Surrogate-model predictions for real and hypothetical materials (not simulated directly):

Ba6Gd8B6O19 (C2/m) by ML-DFT-r2SCAN => formation energy -2.93 eV per atom